Estimates for ideal, clean interfaces

crystal & theory & work of separation W_sep [J/m2] \\
\hline
Mo3Ge (100) on an InBi (001) substrate & surrogate r2SCAN+rVV10 & 2.11 \\